ML-r2SCAN+rVV10 predicts that KCu2(CN)3·Zn2O (P21/c) has a mh* of 1.42 m₀.